# Neural-network predictions for known or invented materials

With ML-r2SCAN+rVV10, we obtain for a film of orthorhombic YGe (001) on hexagonal Ca₅P₃O₁₂F (112̄0) (remark: this method failed a lab check) a work of separation of 0.88 J/m2.

Calculations on a film of cubic FeCo (110) on TiO₂ (112) [I4₁/amd] with ML-r2SCAN+rVV10 (remark: this method failed a lab check) yield a work of separation of 1.51 J/m2.